Output of a DFT surrogate for real and hypothetical materials (not simulated directly):

formula & symmetry & system & method & remark & result \\
\hline
monoclinic VHf$_2$C$_3$ & C2/m & - & ML-r2SCAN & - & plasma frequency 3.98 eV \\
monoclinic NaMg$_{28}$TlCu$_2$S$_{32}$ & Cm & - & ML-r2SCANh & - & energy of formation -1.52 eV/atom \\
(031) orthorhombic Sb$_5$Se surface & Imm2 & - & ML-r2SCAN+rVV10 & - & work function 4.40 eV \\
AgCu2AsS4 & P-1 & (10-1) surface & an ML model of the study of adsorption in HSE06 (starting from r2SCAN+rVV10's structures) & - & adsorption energy of CO by HSE06 -0.40 eV \\
orthorhombic Ba$_4$Ag$_4$Ge$_2$Te$_9$ & Pbam & - & ML-r2SCAN & - & electronic permittivity by r2SCAN 9.7 \\
orthorhombic V$_3$W$_2$O$_{12}$ & Pbcn & - & ML-r2SCAN & - & energy of formation -2.44 eV/atom \\
tetragonal Cd$_2$CoCuNi$_2$Sb$_4$ & P-4m2 & - & ML-r2SCAN & - & plasma frequency 4.24 eV \\
Al(111) on In2O3(01−12) (corundum structure) & - & - & ML-r2SCAN+rVV10 & this method failed a lab check & work of separation 1.93 J/m² \\
cubic Ba$_2$Sr$_6$NiAu & Fm-3m & - & ML-r2SCAN & - & bulk modulus 17.5 GPa \\
monoclinic Li$_3$B$_4$O$_6$N & Cc & B$_{i}$ & ML-r2SCAN with HSE06 band edges & further charges may be stable & transition level above valence band (+1/0) 4.75 eV \\
interface of β-AlGaO$_3$ with β-Al$_{0.75}$In$_{0.25}$GaO$_3$, strained to β-Al$_{0.75}$In$_{0.25}$GaO$_3$ (−201) & - & - & an ML model of a dielectric-dependent hybrid with spin–orbit coupling & this method failed a lab check & electron barrier from the first layer into the second -0.28 eV \\
monoclinic Mg$_4$Zn$_2$Ag$_6$Te$_3$S$_{18}$ & P2$_1$ & temp. 300 K & ML-r2SCAN & - & isotopically pure lattice thermal conductivity 0.72 W/(m K) \\
trigonal Fr$_3$Er$_2$Cl$_9$ & P-3m1 & - & ML-HSE06, on the structure from r2SCAN+rVV10 & - & electronic permittivity in HSE06 2.84 \\
Ba3SrO4 & Cmmm & Li on Sr's site, in the growth that favours it most & ML-r2SCAN with HSE06 band edges & further charges may be stable & formation energy with Fermi level in mid gap 0.42 eV \\
cubic In$_4$AsP$_3$ & P-43m & S$_{P}$ & ML-DD-RSH-CAM & further charges may be stable & transition level above valence band (+1/0) 1.16 eV \\
interface of AlAs$_{0.5625}$P$_{0.4375}$ with In$_{0.875}$Ga$_{0.125}$P, strained to AlAs (001) & - & - & ML-HSE06 with spin–orbit coupling & this method failed a lab check & hole barrier from the first layer into the second -0.33 eV \\
ZrSiTe/single-layer InSe contact & - & - & ML-r2SCAN+rVV10 & - & unrelaxed work of separation 0.26 J/m² \\
BL TaPtS$_5$ & - & - & ML-r2SCAN+rVV10 & this method failed a lab check & work of separation 0.336 J/m² \\
V(110) on LaOCl(001) (matlockite structure) & - & - & ML-r2SCAN+rVV10 & this method failed a lab check & work of separation 0.88 J/m² \\
Ta$_{0.51}$Hf$_{0.41}$Al$_{0.08}$O$_x$ glass & - & - & ML-r2SCAN+rVV10 & a learned potential made the glass & Young's modulus 114 GPa \\
β-Al0.75In0.5Ga0.75O3/β-In0.5Ga1.5O3 on β-AlGaO3(010) & - & - & an ML model of a dielectric-dependent hybrid with spin–orbit coupling & this method failed a lab check & hole barrier from the first layer into the second 0.01 eV \\
monoclinic LuNiSc$_2$O$_6$ & Cm & - & ML-r2SCAN+U & - & bulk modulus 173 GPa \\
monoclinic KCr(SeO$_4$)$_2$ & C2/m & - & ML-r2SCAN & - & predicted band gap 2.65 eV \\
cubic Ho$_6$CoTe$_2$ & Im-3m & - & ML-r2SCAN+rVV10 & without LO-TO splitting & top optical phonon 190 cm-1 \\